Within ML-r²SCAN+rVV10 with HSE06 band edges, copper antimony disulfide (001) [Pnma] with a molybdenum monocarbide (10-10) [P-6m2] overlayer (remark: this method failed a lab check) is found to have a Schottky barrier Φn of 0.7 eV.
barium sulfide (100) [Fm-3m] with a tin(100) [I41/amd] overlayer was studied in ML-r²SCAN+rVV10 with HSE06 band edges (remark: this method failed a lab check), where its Schottky barrier Φn equals 0.9 eV.
Within ML-r²SCAN+rVV10 with HSE06 band edges, gallium nitride (110) [F-43m] with a ScPd3(110) [Pm-3m] overlayer (remark: this method failed a lab check) is found to have a Schottky barrier Φn of 1.0 eV.
P6/mmm SrAg5(0001) on C2/m AlNbO4(001) was studied in ML-r²SCAN+rVV10 with HSE06 band edges (remark: this method failed a lab check), where its Schottky barrier Φn equals 0.3 eV.
Within ML-r²SCAN+rVV10 with HSE06 band edges, NaTmS2(10-14) [R-3m] with a titanium digermanide (111) [Fddd] overlayer (remark: this method failed a lab check; 4f levels left out) is found to have a Schottky barrier Φn of 1.2 eV.
V2Se9(110) [C2/c] with a titanium trialuminide (001) [I4/mmm] overlayer was studied in ML-r²SCAN+rVV10 with HSE06 band edges (remark: this method failed a lab check), where its Schottky barrier Φn equals 0.7 eV.
Within ML-r²SCAN+rVV10 with HSE06 band edges, Bi2TeO6(010) [Cmce] with a niobium phosphide (101) [I41md] overlayer (remark: this method failed a lab check) is found to have a Schottky barrier Φn of 0.2 eV.
SrAgP(10-10) [P63/mmc] with an iron(II,III) oxide (100) [Fd-3m] overlayer was studied in ML-r²SCAN+rVV10 with HSE06 band edges (remark: this method failed a lab check), where its Schottky barrier Φn equals 0.8 eV.
zinc telluride (110) [F-43m] with a dizirconium silicide (211) [I4/mcm] overlayer was studied in ML-r²SCAN+rVV10 with HSE06 band edges (remark: this method failed a lab check), where its Schottky barrier Φn equals 0.8 eV.
Within ML-r²SCAN+rVV10 with HSE06 band edges, P63/mmc RhTe(10-10) on I-42d CuAlSe2(101) (remark: this method failed a lab check) is found to have a Schottky barrier Φn of 1.4 eV.
Within ML-r²SCAN+rVV10 with HSE06 band edges, beryllium oxide (10-10) [P63mc] with a vanadium aluminum carbide (0001) [P63/mmc] overlayer (remark: this method failed a lab check) is found to have a Schottky barrier Φn of 4.6 eV.
arsenic triselenide (010) [P21/c] with a zirconium nitride (100) [Fm-3m] overlayer was studied in ML-r²SCAN+rVV10 with HSE06 band edges (remark: this method failed a lab check), where its Schottky barrier Φn equals 1.0 eV.